Machine-learning estimates for possibly hypothetical materials (not first-principles results)

Q: What does ML-r2SCAN give for CaRuSn4 (I4/mcm)?
A: The resistivity times mean free path is 47 ×10⁻¹⁶ Ω m².

Q: What does ML-r2SCAN give for Gd4Pt2In5 (P2/m)?
A: The resistivity times mean free path is 20 ×10⁻¹⁶ Ω m².

Task: estimate the ML-r2SCAN result for La3Rh7Cu2 (R-3m, rhombohedral).
Answer: resistivity times mean free path 22 ×10⁻¹⁶ Ω m²

Task: estimate the ML-r2SCAN result for CaCo6Ge3Sb (P-6m2, hexagonal).
Answer: resistivity times mean free path 31 ×10⁻¹⁶ Ω m²

Q: What does ML-r2SCAN give for Hf5MoFe4 (P4/mmm)?
A: The resistivity times mean free path is 16 ×10⁻¹⁶ Ω m².

Q: What does ML-r2SCAN give for Ba2PtAgZn6 (Fm-3m, cubic)?
A: The resistivity times mean free path is 23 ×10⁻¹⁶ Ω m².

Q: What does ML-r2SCAN give for Ti3VSe4 (P2/m, monoclinic)?
A: The resistivity times mean free path is 38 ×10⁻¹⁶ Ω m².

Q: What does ML-r2SCAN give for LaGe2Ga2 (P4/nmm)?
A: The resistivity times mean free path is 17 ×10⁻¹⁶ Ω m².